compound; symmetry; functional; bulk elastic modulus [GPa]
Sr8Y12Ag15Pd5; R3m, #160; ML-r2SCAN meta-GGA; 49.0
LiHgPS4; I-4, #82; ML-r2SCAN+rVV10; 31.8
Th6SiB5S4; Cmmm; ML-r2SCAN meta-GGA; 122
V12ReRu3; Cmmm, #65; ML-r2SCAN meta-GGA; 246
Sc2Te2S; R-3m, #166; ML-r2SCAN meta-GGA; 24.4
Mg2CON2; C2/c; ML-r2SCAN+rVV10; 113
Ni2Fe3Te3; Cmcm, #63; ML-r2SCAN meta-GGA; 56
Y4Ga2Fe2GeC; R3m, #160; ML-r2SCAN meta-GGA; 82
Na2BeTe2; Ibam, #72; ML-r2SCAN+rVV10; 28.1
CaAl2Ge2O8; P-3, #147; ML-r2SCAN+rVV10; 103
TaV4B6; Cmmm; ML-r2SCAN meta-GGA; 295
Ca2PaP3; C2/m, #12; ML-r2SCAN meta-GGA; 72
LiSrZnLaO4; I-4; ML-r2SCAN meta-GGA; 104
GaCu6Si7Ni3Au; P-4m2, #115; ML-r2SCAN meta-GGA; 153
NiC2F4; P21/c, #14; ML-r2SCAN+U; 16.0
La4CSb2; I4/mmm, #139; ML-r2SCAN+rVV10; 62